ML estimates (not simulated directly).

IrO2(110)/single-layer Sb2Te3 contact | ML-r2SCAN+rVV10 | work of adhesion W_adh for rigid separation 1.44 J/m^2
Pt3Sn(111)/single-layer SnSe contact | ML-r2SCAN+rVV10 | work of adhesion W_adh for rigid separation 1.59 J/m^2
monolayer h-BN on TaS2 | ML-r2SCAN+rVV10 | work of adhesion W_adh for rigid separation 0.28 J/m^2
monolayer WSSe (Se side down) on Ir(100) | ML-r2SCAN+rVV10 | work of adhesion W_adh for rigid separation 1.41 J/m^2
Td-WTe2/single-layer SnS contact | ML-r2SCAN+rVV10 | work of adhesion W_adh for rigid separation 0.32 J/m^2
Mo(110)/single-layer h-BN contact | ML-r2SCAN+rVV10 | work of adhesion W_adh for rigid separation 1.35 J/m^2
Ir(111)/single-layer GaTe contact | ML-r2SCAN+rVV10 | work of adhesion W_adh for rigid separation 1.23 J/m^2
monolayer antimonene on Pb(100) | ML-r2SCAN+rVV10 | work of adhesion W_adh for rigid separation 0.38 J/m^2
V(100)/single-layer WSi2N4 contact | ML-r2SCAN+rVV10 | work of adhesion W_adh for rigid separation 1.18 J/m^2
TiN(110)/single-layer PdSe2 contact | ML-r2SCAN+rVV10 | work of adhesion W_adh for rigid separation 2.72 J/m^2
NbN(100)/single-layer GaSe contact | ML-r2SCAN+rVV10 | work of adhesion W_adh for rigid separation 0.91 J/m^2
Au(110)/single-layer HfSe2 contact | ML-r2SCAN+rVV10 | work of adhesion W_adh for rigid separation 0.74 J/m^2
Tl(10-10)/single-layer MoSi2N4 contact | ML-r2SCAN+rVV10 | work of adhesion W_adh for rigid separation 0.30 J/m^2
Td-WTe2/single-layer α-In2Se3 (tetrahedral In down) contact | ML-r2SCAN+rVV10 | work of adhesion W_adh for rigid separation 0.24 J/m^2
monolayer SnSe2 on 1T-TaSe2 | ML-r2SCAN+rVV10 | work of adhesion W_adh for rigid separation 0.25 J/m^2
monolayer h-BN on Pt(100) | ML-r2SCAN+rVV10 | work of adhesion W_adh for rigid separation 0.52 J/m^2
Al(100)/single-layer MoSSe (Se side down) contact | ML-r2SCAN+rVV10 | work of adhesion W_adh for rigid separation 0.41 J/m^2
ZrC(100)/single-layer GeSe contact | ML-r2SCAN+rVV10 | work of adhesion W_adh for rigid separation 1.03 J/m^2
As(01-12)/single-layer SnO contact | ML-r2SCAN+rVV10 | work of adhesion W_adh for rigid separation 0.28 J/m^2
monolayer GeS on Ta2Se | ML-r2SCAN+rVV10 | work of adhesion W_adh for rigid separation 0.33 J/m^2
RuO2(110)/single-layer MoSi2N4 contact | ML-r2SCAN+rVV10 | work of adhesion W_adh for rigid separation 0.39 J/m^2
Pb(110)/single-layer Bi2Se3 contact | ML-r2SCAN+rVV10 | work of adhesion W_adh for rigid separation 0.47 J/m^2
monolayer α-In2Se3 (tetrahedral In down) on Ti3C2Cl2 | ML-r2SCAN+rVV10 | work of adhesion W_adh for rigid separation 0.22 J/m^2
Mo(111)/single-layer MoS2 contact | ML-r2SCAN+rVV10 | work of adhesion W_adh for rigid separation 2.12 J/m^2
Cu(110)/single-layer ZrS3 contact | ML-r2SCAN+rVV10 | work of adhesion W_adh for rigid separation 1.98 J/m^2
monolayer PdS2 on NbSe2 | ML-r2SCAN+rVV10 | work of adhesion W_adh for rigid separation 0.30 J/m^2
ZrTe2/single-layer TiS3 contact | ML-r2SCAN+rVV10 | work of adhesion W_adh for rigid separation 0.28 J/m^2
Zn(10-10)/single-layer MoS2 contact | ML-r2SCAN+rVV10 | work of adhesion W_adh for rigid separation 0.43 J/m^2
Mo(110)/single-layer PtTe2 contact | ML-r2SCAN+rVV10 | work of adhesion W_adh for rigid separation 1.95 J/m^2
Pd(100)/single-layer SnSe contact | ML-r2SCAN+rVV10 | work of adhesion W_adh for rigid separation 2.52 J/m^2
CoSi2(110)/single-layer Sb2Te3 contact | ML-r2SCAN+rVV10 | work of adhesion W_adh for rigid separation 1.19 J/m^2
Mo(110)/single-layer MoS2 contact | ML-r2SCAN+rVV10 | work of adhesion W_adh for rigid separation 1.93 J/m^2